compound & space group & method & result \\
\hline
Ra4BiAsI2 & P2/m & ML-r2SCAN+rVV10 & predicted band gap in the presence of spin-orbit coupling 0.82 eV \\
Al$_3$Ca$_2$La$_5$MgSr$_2$ & P$\bar{6}$m2, hexagonal & ML-r2SCAN & DOS at the Fermi level 0.76 per eV per atom \\